At the ML-r2SCAN+rVV10 level, non-crystalline Ga18Se51S31 (remark: a learned potential made the glass) shows a mass density of 3.76 g cm⁻³.

At the ML-r2SCAN+rVV10 level, amorphous In78Si12Sn10 oxide (remark: a learned potential made the glass) shows a mass density of 6.36 g cm⁻³.

At the ML-r2SCAN+rVV10 level, amorphous Ga44Ge10Se46 (remark: a learned potential made the glass) shows a mass density of 4.95 g cm⁻³.

At the ML-r2SCAN+rVV10 level, amorphous Co69Te31 oxide (remark: a learned potential made the glass) shows a mass density of 5.46 g cm⁻³.

At the ML-r2SCAN+rVV10 level, amorphous Sn63Ge21Zn10Al6 oxide (remark: a learned potential made the glass) shows a mass density of 5.92 g cm⁻³.

According to ML-r2SCAN+rVV10, amorphous Y94Ni6 oxynitride with 84% N (remark: a learned potential made the glass) has a mass density of 5.08 g cm⁻³.

According to ML-r2SCAN meta-GGA, non-crystalline W52Si48 (remark: a learned potential made the glass) has a mass density of 12.37 g cm⁻³.

According to ML-r2SCAN+rVV10, amorphous Mo52Zn35Hf13 oxide (remark: a learned potential made the glass) has a mass density of 5.77 g cm⁻³.

According to ML-r2SCAN+rVV10, non-crystalline 41In2O3·35La2O3·24B2O3 (remark: a learned potential made the glass) has a mass density of 5.91 g cm⁻³.

At the ML-r2SCAN+rVV10 level, amorphous Hf74Cu13Ti13 oxide (remark: a learned potential made the glass) shows a mass density of 8.57 g cm⁻³.

According to ML-r2SCAN+rVV10, non-crystalline As23Sb24Se53 (remark: a learned potential made the glass) has a mass density of 4.94 g cm⁻³.

According to ML-r2SCAN+rVV10, non-crystalline (ZrO2)0.8(SiO2)0.2 (remark: a learned potential made the glass) has a mass density of 4.88 g cm⁻³.

According to ML-r2SCAN+rVV10, amorphous Al33La32Si21Zr14 oxide (remark: a learned potential made the glass) has a mass density of 4.52 g cm⁻³.

According to ML-r2SCAN+rVV10, non-crystalline 43GeO2·34TiO2·23SiO2 (remark: a learned potential made the glass) has a mass density of 3.32 g cm⁻³.

At the ML-r2SCAN+rVV10 level, non-crystalline Ga5In3Te92 (remark: a learned potential made the glass) shows a mass density of 5.70 g cm⁻³.

According to ML-r2SCAN+rVV10, non-crystalline 54Sc2O3·46Al2O3 (remark: a learned potential made the glass) has a mass density of 3.53 g cm⁻³.

According to ML-r2SCAN+rVV10, amorphous Al72Si16B12 oxide (remark: a learned potential made the glass) has a mass density of 2.88 g cm⁻³.

According to ML-r2SCAN+rVV10, non-crystalline 68B2O3·32Bi2O3 (remark: a learned potential made the glass) has a mass density of 5.12 g cm⁻³.

According to ML-r2SCAN+rVV10, non-crystalline Zr0.32Al0.31Hf0.23Mg0.14O0.218N0.992 (remark: a learned potential made the glass) has a mass density of 5.83 g cm⁻³.

At the ML-r2SCAN meta-GGA level, amorphous Mo64B21Al11Nb4 (remark: a learned potential made the glass) shows a mass density of 8.43 g cm⁻³.

At the ML-r2SCAN+rVV10 level, non-crystalline 65.3In2O3·21.5SiO2·13.2ZnO (remark: a learned potential made the glass) shows a mass density of 6.25 g cm⁻³.

At the ML-r2SCAN+rVV10 level, non-crystalline 23.5Al2O3·35.3MgO·34SiO2·7.2P2O5 (remark: a learned potential made the glass) shows a mass density of 2.78 g cm⁻³.

According to ML-r2SCAN+rVV10, non-crystalline 87.6BaO·12.4Ta2O5 (remark: a learned potential made the glass) has a mass density of 6.01 g cm⁻³.

According to ML-r2SCAN+rVV10, amorphous Ta71Si29 oxynitride with 20% N (remark: a learned potential made the glass) has a mass density of 6.64 g cm⁻³.